Zn4SeS3 (P-43m), N-for-S substitution / ML-r2SCAN with HSE06 band edges (remark: further charges may be stable) / (0/-1) thermodynamic transition level above the valence band edge: 0.2 eV
TaLuO4 (P2/c), Mg-for-Lu substitution / ML-r2SCAN with HSE06 band edges (remark: further charges may be stable) / (0/-1) thermodynamic transition level above the valence band edge: 0.9 eV